* AuN3 in R-3m: ML-r2SCAN+rVV10 cohesive energy 3.85 eV/atom
* ScGa$_6$Lu in P4/mmm, No. 123: ML-r²SCAN cohesive energy 3.64 eV/atom
* Nb3Sb4 in C2/m: ML-r²SCAN cohesive energy 4.48 eV/atom
* AuSi3Te5 in P-1: ML-r2SCAN+rVV10 cohesive energy 3.44 eV/atom
* Mg$_2$Se$_3$ in C2/m, No. 12: ML-r²SCAN cohesive energy 3.30 eV/atom
* AuBr$_{12}$Rb$_3$Te$_2$ in P$\bar{1}$, #2: ML-r2SCAN+rVV10 cohesive energy 2.49 eV/atom
* YSnB$_4$Se$_2$ in Pnnn, No. 48: ML-r2SCAN+rVV10 cohesive energy 5.50 eV/atom
* KNaAl$_2$Te$_4$ in P4/mcc, No. 124: ML-r²SCAN cohesive energy 3.16 eV/atom